{"compound": "TiSi2 on GaN(10-10)", "method": "ML-r2SCAN meta-GGA", "γ_int [J m⁻²]": 1.19}
{"compound": "Ti₂In₅/c-BN(001) stack", "method": "ML-r2SCAN meta-GGA", "γ_int [J m⁻²]": 3.61}
{"compound": "TiCu₂Al/AlP(001) stack", "method": "ML-r2SCAN meta-GGA", "γ_int [J m⁻²]": 1.01}
{"compound": "Re/In₂AsP(110) stack", "method": "ML-r2SCAN meta-GGA", "γ_int [J m⁻²]": 1.23}
{"compound": "CuGa2 on Cd2SeTe(110)", "method": "ML-r2SCAN meta-GGA", "γ_int [J m⁻²]": 0.61}
{"compound": "LaH₂/CdTe(001) stack", "method": "ML-r2SCAN meta-GGA", "γ_int [J m⁻²]": -1.08}
{"compound": "PdSi on 4H-SiC(000-1)", "method": "ML-r2SCAN meta-GGA", "γ_int [J m⁻²]": 1.63}
{"compound": "Nb/BP(001) stack", "method": "ML-r2SCAN meta-GGA", "γ_int [J m⁻²]": 0.56}